These calculated values have been blurred a little, so none is exact.

Approximate r2SCAN+rVV10 | Ru(10-10)/ML GeS (remark: the sheet didn't stay whole) | unrelaxed work of separation | about 4.0 J/m²
In the case of vacancy-assisted diffusion of substitutional Ga on Ag sites in elemental silver, the migration barrier (in all three dimensions) from approximate r2SCAN is about 0.65 eV.
For the NbAs(001)/UO<sub>3</sub>(110) contact (remark: this method failed a lab check: a barrier's change between two metals on one substrate), the electron barrier expected from approximate r2SCAN+rVV10 with HSE06 band edges is -0.31 eV.
The entry for the LaRh(111)/CuGaO<sub>2</sub>(01-12) contact (remark: this method failed a lab check: a barrier's change between two metals on one substrate) records the approximate r2SCAN+rVV10 with HSE06 band edges electron barrier as about 0.7 eV.
The electron barrier for 3C-SiC(110) contacted by ZrIr<sub>2</sub> (remark: this method failed its lab check), according to approximate r2SCAN with HSE06 band edges, is 0.71 eV.
What does approximate r2SCAN give for the lowest energy found relative to the nearest pair (charge -2, 4.7 Å apart) of Mg on Ga's site next to Si on As's site in zinc-blende GaAs (F-43m)? -0.77 eV.
Within the approximate r2SCAN approximation, the top of the highest hop in which the guest moves for vacancy-assisted diffusion of substitutional Al on Mg sites in magnesia (charge state -1) takes the value 2.6 eV.
The metastable transition level above valence band (0/-1) for a substitutional Se impurity at the As site neighboring an As monovacancy in gallium(III) arsenide (remark: the host may rearrange around Se_As–v_As(0); Se_As–v_As can rearrange into a lower defect), according to approximate r2SCAN, is 1.0 eV.
What does approximate r2SCAN+rVV10 with HSE06 band edges give for the conduction offset (film less substrate) of a film of SrMg2As2(0001) on copper zinc germanium sulfide (001)? about 1.04 eV.
Based on approximate r2SCAN, the migration barrier (in all three dimensions) for Te migration by the vacancy mechanism in SiC (F-43m, 3C, on Si's site, paired with a vacancy of Si, charge 0) (remark: r2SCAN's barrier changed by +0.47 eV from the smaller supercell to the larger, so it may not be converged in the cell's size; The program warned of excitonic_instability at the lowest form or on the highest hop, so an electronic state may not be the lowest; At the highest saddle the closed shell isn't the lowest electronic state) is estimated at about 5.59 eV.
For the interface of Al0.25Ga0.75N on GaN(0001), we find the approximate HSE06 conduction band offset (Al0.25Ga0.75N less GaN) to be 0.2 eV.
According to approximate r2SCAN, the lowest energy found relative to the nearest pair (charge -3, 4.52 Å apart) for a substitutional C impurity at the O site neighboring a substitutional Ga impurity at the Zr site in monoclinic zirconium oxide (P2<sub>1</sub>/c, No. 14) equals 0.7 eV.
